Learned estimates of DFT results (not first-principles results).

CsF5Tl2Zn (space group Immm) was studied in ML-r2SCAN, where its E_coh with spin-orbit coupling equals 3.4 eV atom⁻¹. Within ML-r2SCAN, BaNa2O7Ta2 (space group I4/mmm) is found to have an E_coh with spin-orbit coupling of 6.3 eV atom⁻¹. Within ML-r2SCAN, S2SbV (space group P63/mmc) is found to have an E_coh with spin-orbit coupling of 4.0 eV atom⁻¹. Ta9Zn4B (space group P63/mmc) was studied in ML-r2SCAN, where its E_coh with spin-orbit coupling equals 5.9 eV atom⁻¹.